Machine-learning estimates, not calculations

1. orthorhombic Ba2ZnAs2(010)/cubic SiC2N4(100): ML-predicted r2SCAN+rVV10 ideal work of separation 0.88 J/m^2
2. monoclinic InNbO4(010)/tetragonal BaMoO4(001): ML-predicted r2SCAN+rVV10 ideal work of separation 0.79 J/m^2
3. cubic LaZn(100)/monoclinic MnPS3(001): ML-predicted r2SCAN+rVV10 (remark: this method failed a lab check: work of separation) ideal work of separation 2.06 J/m^2
4. P6/mmm VB2(10-11) on Fm-3m LiBr(100): ML-predicted r2SCAN+rVV10 (remark: this method failed a lab check: work of separation) ideal work of separation 0.47 J/m^2
5. hexagonal NbN(10-10)/hexagonal Ho(10-10): ML-predicted r2SCAN+rVV10 ideal work of separation 3.49 J/m^2
6. tetragonal MoO2(100)/cubic AgCl(110): ML-predicted r2SCAN+rVV10 (remark: this method failed a lab check: work of separation) ideal work of separation 0.44 J/m^2
7. tetragonal FeGa3(001)/tetragonal SnO(001): ML-predicted r2SCAN+rVV10 ideal work of separation 0.47 J/m^2
8. hexagonal TlInS2(0001)/monoclinic HfO2(10-1): ML-predicted r2SCAN+rVV10 ideal work of separation 0.33 J/m^2